The numbers that follow are not calculations or measurements: all are machine-learned estimates of what the specified method would give. Some random noise has been added.

Turning to the Si-O pair (Si_Ga–O_i) in zinc-blende gallium antimonide (F-43m, no. 216), the surrogate DFT-HSE06 pairing energy (positive = bound) for neutral defects amounts to 1.53 eV.
Within the surrogate DFT-r2SCAN approximation, the interfacial work of separation for a film of titanium nitride (001) on Al-terminated Ti₂AlC(0001) with H impurities at 7.2e14 cm⁻² at the interface (remark: not checked against measurements) takes the value 0.6 J m-2.
Applied to a substitutional Mg atom at the junction of palladium monogermanide (MnP type) and silicon(001) (remark: an idealized interface), surrogate DFT-r2SCAN gives the segregation energy (dopant energy at the best interface site minus that inside the semiconductor) as -2.7 eV.
Next is the Se2V cluster in germanium after capturing a single Cu interstitial, where surrogate DFT-HSE06 puts the neutral-interstitial binding energy at 2.93 eV.
For the Al interstitial sitting between the gold film and the silicon(111) surface (remark: an idealized interface), surrogate DFT-r2SCAN gives the segregation energy (energy change on moving the dopant from inside the semiconductor to its most stable interface site) as -3.0 eV.
Note on an interstitial Li atom at the interface that SiGe(110) forms with HfSn (remark: an idealized interface): segregation energy (dopant energy at the best interface site minus that inside the semiconductor) with surrogate DFT-r2SCAN is about -0.6 eV.
The surrogate DFT-r2SCAN prediction for the dopant segregation energy (positive if the dopant prefers the semiconductor interior to every interface site) of a substitutional Te atom at the interface that germanium(111) forms with Pt₂Ge (remark: an idealized interface) is -2.2 eV.
With surrogate DFT-r2SCAN, the relaxed separation work for the osmium(0001)-on-tetragonal zirconia-structured hafnium oxide (101) interface carrying 6.7 B atoms per square nanometre (remark: not checked against measurements) is 1.9 J m-2.
For the Au_Si–Na_Si pair in Si, the binding energy (positive if they attract) (between neutral defects) at the surrogate DFT-HSE06 level of theory is 1.5 eV.
The surrogate DFT-HSE06 data give the pairing energy (positive if bound) for neutral defects for the F-S pair (F(O)–S(i)) in cuprite (Cu2O) as 3.5 eV.
The table lists the surrogate DFT-HSE06 binding energy (positive if they attract) (between neutral defects) for a vanadium interstitial complexed with Sb incorporated on the Te sublattice in cadmium(II) telluride as 2.1 eV.
